ML estimates for known or invented materials (not first-principles results):

PdVF6 in P-1; ML-r2SCAN+U; mean vibrational frequency 289 cm^-1
Cs$_{2}$SrLaO$_{4}$ in P2/m, #10; ML-DFT (r2SCAN); imaginary part of the dielectric constant at a wavelength of 633 nm 0.8
Sc2CaNi3Co3 in Amm2; ML-DFT (r2SCAN); ρ 6.05 g cm⁻³
GaCoRu$_{14}$ in P4/mmm, #123; ML-DFT (r2SCAN); ρ 12.0 g cm⁻³
HfCo$_{2}$Y in P4/mmm, #123; ML-DFT (r2SCAN); reflectance (λ = 450 nm) 48.6 %
Hf$_{4}$Ta$_{6}$Te$_{9}$S$_{6}$ in R$\bar{3}$m, #166; ML-DFT (r2SCAN); polaron binding energy E$_{p}$ (holes) 9.0 meV
Cs$_{3}$Mg$_{2}$Ga$_{3}$Te$_{11}$ in P1, #1; ML-r2SCAN+rVV10; predicted slope of E$_{g}$ versus the natural logarithm of volume 0.96 eV
YPd7Ba2 in I4/mmm; ML-DFT (r2SCAN); SOC-corrected cohesive energy 4.32 eV atom⁻¹
C$_{14}$H$_{12}$N$_{2}$O$_{8}$ in P$\bar{1}$, #2; ML-r2SCAN+rVV10; cohesive energy 5.12 eV atom⁻¹
U3Cu2Sb6Ir in Cm; ML-DFT (r2SCAN); degree of spin polarisation at the Fermi energy 39 %
RbKMnBr$_{4}$ in P2$_{1}$/m, #11; ML-r2SCAN+U+rVV10 shifted to the HSE06 gap; direct absorption edge (α = 10 μm⁻¹) 5.70 eV
Ti2NbAuAg in P4/mmm; ML-DFT (r2SCAN); reflectance (λ = 633 nm) 59.8 %
AgTlTe2 in I-42d; ML-r2SCAN+rVV10; F$_{vib}$ including zero-point energy at 100 K 3.1 meV atom⁻¹
Rb$_{2}$CoCu$_{3}$F$_{12}$ in C2/m, #12; ML-DFT (r2SCAN); ρ 4.16 g cm⁻³
Al$_{4}$SnS$_{7}$ in Pmn2$_{1}$, #31; ML-r2SCAN+rVV10 shifted to the HSE06 gap; photovoltaic efficiency limit of a 0.5 μm film from direct optical transitions 0.1 %
AlNHF in P-3m1; ML-HSE06+D3; predicted smallest direct band-gap energy E$_{g}$,dir 5.76 eV